# Machine-learning estimates

trigonal Zr3CS2 (P-3m1) was studied in ML-r2SCAN, where its formation enthalpy equals -1.57 eV/atom.

Y8Mn4Zn2Si3Sn2C4 (P4/mmm) was studied in ML-r2SCAN, where its formation enthalpy equals -0.59 eV/atom.

Within ML-r2SCAN+rVV10, hexagonal Be2TeSe (P6_3cm) is found to have a formation enthalpy of -0.65 eV/atom.

Within ML-r2SCAN+rVV10, orthorhombic Ce2NiCuGe4 (Amm2) is found to have a formation enthalpy of -0.68 eV/atom.

Within ML-r2SCAN+rVV10, monoclinic CuGaI2Br2 (C2) is found to have a formation enthalpy of -0.60 eV/atom.

orthorhombic La4Ag (Cmce) was studied in ML-optB86b-vdW, where its formation enthalpy equals -0.07 eV/atom.

Within ML-r2SCAN, orthorhombic TmRuP (Pnma) is found to have a formation enthalpy of -1.25 eV/atom.

tetragonal TlAgMgHgS4 (I-4) was studied in ML-r2SCANh, where its formation enthalpy equals -0.61 eV/atom.